Estimates, from a fitted model

compound | ML-estimated volume per atom [Å³]
NaPSeO₂, 18.71
Sn₃Co₇, 13.32
Li₃B, 15.05
SmSeF, 19.26
Sn₆Zn₃Na₈ZrSe₂₁, 27.8
La₀.₉C₀.₁Ag, 26.0
CuTe₂F, 22.1
GaH6CY, 10.38
RuVErO₆, 12.25
MgGaIr (P-62m), 15.86
Tl₆ZrO₃F₄, 20.3
LiH6N2ClO4, 10.07
ZrEuH₄Co, 11.10
Zr₆K₂O₁₃, 13.77
In0.1Ga0.9P, 20.8
Fe₄Sb₂O₁₁, 10.69
Ba₂H₂C₄O₉, 12.39
Co₂Ho₂Te, 20.8
HgBi₈H₁₆C₄S₁₄N₂, 17.49
Mg₃Sr₂P₄H₂O₁₆, 11.30
Si16H9S2N3, 16.60
Cs₂Te₂W₂O₁₃, 15.37
KAl2As2H8O12F, 10.21
Ce10Ga5N4 (I4/mcm), 22.4